# A fitted model's guesses (not first-principles results)

Calculations on a film of Zr (0001) on Ta2O5 (100) with ML-r2SCAN+rVV10 with HSE06 band edges yield an electron barrier of 0.73 eV.
Calculations on a film of Cd (0001) on TiO2-terminated SrTiO3 (001) with ML-r2SCAN+rVV10 with HSE06 band edges yield an electron barrier of 0.18 eV.
With ML-r2SCAN+rVV10 with HSE06 band edges, we obtain for a film of Ni (111) on NaTaO3 (010) an electron barrier of 0.51 eV.
Calculations on Pd(001) on MgTiO3(0001) (ilmenite structure) with ML-r2SCAN+rVV10 with HSE06 band edges yield an electron barrier of 2.52 eV.
Calculations on Sb(0001) on InTaO4(010) (wolframite structure) with ML-r2SCAN+rVV10 with HSE06 band edges yield an electron barrier of 2.26 eV.
Calculations on Ga(010) on BeAl2O4(100) (olivine structure) with ML-r2SCAN+rVV10 with HSE06 band edges yield an electron barrier of 4.61 eV.
With ML-r2SCAN+rVV10 with HSE06 band edges, we obtain for a film of Pt (001) on LaGaO3 (100) an electron barrier of 2.70 eV.
With ML-r2SCAN+rVV10 with HSE06 band edges, we obtain for a film of Fe (110) on ZrO2-terminated BaZrO3 (001) an electron barrier of 1.34 eV.
With ML-r2SCAN+rVV10 with HSE06 band edges, we obtain for a film of Ca (111) on Zr-terminated SrZrO3 (101) an electron barrier of 0.46 eV.
Calculations on TiAl(101) on MgWO4(010) (wolframite structure) with ML-r2SCAN+rVV10 with HSE06 band edges yield an electron barrier of 0.44 eV.
Calculations on a film of Na (110) on La2SiO5 (100) with ML-r2SCAN+rVV10 with HSE06 band edges yield an electron barrier of 1.48 eV.
Calculations on Pd(111) on CaSnO3(001) (orthorhombic perovskite structure) with ML-r2SCAN+rVV10 with HSE06 band edges yield an electron barrier of 1.25 eV.
Calculations on a film of La (111) on LiF (110) with ML-r2SCAN+rVV10 with HSE06 band edges yield an electron barrier of 4.36 eV.
With ML-r2SCAN+rVV10 with HSE06 band edges, we obtain for Zr(0001) on Na2O(111) (antifluorite structure) an electron barrier of 2.18 eV.
Calculations on Ca(111) on SrF2(110) (fluorite structure) with ML-r2SCAN+rVV10 with HSE06 band edges yield an electron barrier of 1.44 eV.
With ML-r2SCAN+rVV10 with HSE06 band edges, we obtain for a film of Mo (110) on Hf-terminated SrHfO3 (101) an electron barrier of 2.08 eV.
With ML-r2SCAN+rVV10 with HSE06 band edges, we obtain for Cu3Au(111) on CeO2(111) (fluorite structure) an electron barrier of 0.82 eV.
With ML-r2SCAN+rVV10 with HSE06 band edges, we obtain for a film of Al3Sc (111) on baddeleyite-type HfO2 (−111) an electron barrier of 1.58 eV.
With ML-r2SCAN+rVV10 with HSE06 band edges, we obtain for a film of Pd (111) on NaCl (001) an electron barrier of 3.19 eV.
Calculations on a film of Rh (111) on Ta3N5 (110) with ML-r2SCAN+rVV10 with HSE06 band edges yield an electron barrier of 0.74 eV.
Calculations on a film of Pb (111) on LaGaO3 (120) with ML-r2SCAN+rVV10 with HSE06 band edges yield an electron barrier of 2.10 eV.
Calculations on a film of Fe (110) on YOF (0001) with ML-r2SCAN+rVV10 with HSE06 band edges yield an electron barrier of 2.73 eV.
With ML-r2SCAN+rVV10 with HSE06 band edges, we obtain for a film of TiAl (101) on SrO (001) an electron barrier of 1.02 eV.
With ML-r2SCAN+rVV10 with HSE06 band edges, we obtain for a film of Pb (001) on Li3PO4 (010) an electron barrier of 4.47 eV.
Calculations on a film of Pb (111) on Na2O (110) with ML-r2SCAN+rVV10 with HSE06 band edges yield an electron barrier of 0.75 eV.
Calculations on a film of Zr (0001) on baddeleyite-type ZrO2 (−111) with ML-r2SCAN+rVV10 with HSE06 band edges yield an electron barrier of 1.02 eV.
Calculations on Cu(001) on LaGaO3(100) (orthorhombic perovskite structure) with ML-r2SCAN+rVV10 with HSE06 band edges yield an electron barrier of 1.97 eV.
With ML-r2SCAN+rVV10 with HSE06 band edges, we obtain for Pt3Sn(111) on BeAl2O4(101) (olivine structure) an electron barrier of 5.13 eV.
Calculations on a film of Bi (0001) on LiTaO3 (10−10) with ML-r2SCAN+rVV10 with HSE06 band edges yield an electron barrier of 1.58 eV.
Calculations on a film of Ni (001) on PbWO4 (101) with ML-r2SCAN+rVV10 with HSE06 band edges yield an electron barrier of 1.86 eV.
Calculations on a film of Ir (001) on CaTiO3 (100) with ML-r2SCAN+rVV10 with HSE06 band edges yield an electron barrier of 0.52 eV.
Calculations on a film of Os (0001) on Y2O3 (110) with ML-r2SCAN+rVV10 with HSE06 band edges yield an electron barrier of 2.54 eV.